Machine-learning estimates for known or invented materials (not calculations)

1. rhombohedral KRhO<sub>2</sub> (potassium rhodium oxide) [R-3m], vacancy on the Rh sublattice, under the most favorable growth conditions for the defect: ML-r²SCAN with HSE06 band edges (remark: further charges may be stable) defect formation energy at mid-gap 1.4 eV